Predictions of a model fitted to DFT (not simulated directly).

When I-42m Cu2ZnGeSe4(001) on R32 Ga7Te10(01-12) is calculated with ML-r²SCAN+rVV10 with HSE06 band edges, the CBM of the film relative to the substrate is -0.56 eV.
When P63mc BeO(11-20) on Pm-3m K3AuO(110) is calculated with ML-r²SCAN+rVV10 with HSE06 band edges, the CBM of the film relative to the substrate is 3.06 eV.
When RbHoO2(10-14)/KCuO2(010) is calculated with ML-r²SCAN+rVV10 with HSE06 band edges (remark: 4f levels left out), the CBM of the film relative to the substrate is 2.80 eV.
When Ta3N5(110)/MnTe(0001) is calculated with ML-r²SCAN+rVV10 with HSE06 band edges, the CBM of the film relative to the substrate is -0.52 eV.
When La2O2Se(01-11)/trigonal SiO2(10-10) is calculated with ML-r²SCAN+rVV10 with HSE06 band edges, the CBM of the film relative to the substrate is -1.38 eV.
When PbS(100)/DyCl3(001) is calculated with ML-r²SCAN+rVV10 with HSE06 band edges (remark: 4f levels left out), the CBM of the film relative to the substrate is -0.17 eV.
When Pnna BiNbO4(110) on Pnma LaScO3(001) is calculated with ML-r²SCAN+rVV10 with HSE06 band edges, the CBM of the film relative to the substrate is -1.99 eV.
When LiC(112)/Se(10-10) is calculated with ML-r²SCAN+rVV10 with HSE06 band edges, the CBM of the film relative to the substrate is 1.60 eV.
When Ag2ZnSnS4(001)/NaYS2(10-14) is calculated with ML-r²SCAN+rVV10 with HSE06 band edges, the CBM of the film relative to the substrate is -1.17 eV.
When Sr2Si(001)/CuInSe2(103) is calculated with ML-r²SCAN+rVV10 with HSE06 band edges, the CBM of the film relative to the substrate is 0.51 eV.
We ran ML-r²SCAN+rVV10 with HSE06 band edges on I4/mmm OsAl2(001) on Pbam PbZrO3(001) and found that its CBM of the film relative to the substrate is 0.26 eV.
When Cu2ZnSiS4(010)/Bi2Te2Se(0001), coincidence cell 2 is calculated with ML-r²SCAN+rVV10 with HSE06 band edges, the CBM of the film relative to the substrate is 2.04 eV.